Estimated by a model fitted to DFT

| Crystal | Functional | Remark | Result |
|---|---|---|---|
| Sr₃SiO(010) [Pnma] with a BaS(100) [Fm-3m] overlayer | ML-r²SCAN+rVV10 | - | separation work 0.61 J/m² |
| Pm-3m ScPt3(100) on F-43m ZnSe(100) | ML-r²SCAN+rVV10 | this method failed a lab check: work of separation | separation work 2.14 J/m² |
| CdTe(110) [F-43m] with a Ga₂AsP(100) [P-4m2] [zincblende (110)] overlayer | ML-r²SCAN+rVV10 | - | separation work 0.4 J/m² |
| P4/mmm BaNb4O6(100) on P4/mmm TiAlN2(110) [rock salt (100)] | ML-r²SCAN+rVV10 | - | separation work 4.04 J/m² |
| ZrO₂(001) [P4₂/nmc] with a Sm(0001) [P6₃/mmc] overlayer | ML-r²SCAN+rVV10 | this method failed a lab check: work of separation | separation work 1.92 J/m² |
| Cu₃VS₄(110) [P-43m] with a HfB₁₂(100) [Fm-3m] overlayer | ML-r²SCAN+rVV10 | this method failed a lab check: work of separation | separation work 1.34 J/m² |
| I4/mmm KrF2(112) on P-3m1 Hf2N2S(01-11) | ML-r²SCAN+rVV10 | - | separation work 1.38 J/m² |
| As(0001) [R-3m] with a SrAg₅(0001) [P6/mmm] overlayer | ML-r²SCAN+rVV10 | - | separation work 0.97 J/m² |
| K₂SO₄(100) [Pnma] with a Pd₂B(101) [Pnnm] overlayer | ML-r²SCAN+rVV10 | this method failed a lab check: work of separation | separation work 0.44 J/m² |
| TaSb₂(001) [C2/m] with a Co₂FeAl(111) [Fm-3m] overlayer | ML-r²SCAN+rVV10 | - | separation work 4.21 J/m² |
| WSi₂(001) [I4/mmm] with a Zr(10-11) [P6₃/mmc] overlayer | ML-r²SCAN+rVV10 | - | separation work 4.28 J/m² |
| C(111) [Fd-3m] with a KHgF₃(110) [Pm-3m] overlayer | ML-r²SCAN+rVV10 | - | separation work 2.23 J/m² |
| ZrO₂(001) [P4₂/nmc] with a K₂Se₃(010) [Cmc2₁] overlayer | ML-r²SCAN+rVV10 | - | separation work 0.53 J/m² |
| Zr(0001) on a CaSnO₃(001) substrate | ML-r²SCAN+rVV10 | this method failed a lab check: a work of adhesion's change between two substrates | ideal work of separation (W_sep) 4.68 J/m² |
| I4/mcm W2B(101) on R-3m Sr3V2O8(01-12) | ML-r²SCAN+rVV10 | this method failed a lab check: work of separation | separation work 1.52 J/m² |
| TaB₂(0001) [P6/mmm] with a MoTe₂(001) [P2₁/m] overlayer | ML-r²SCAN+rVV10 | - | separation work 1.74 J/m² |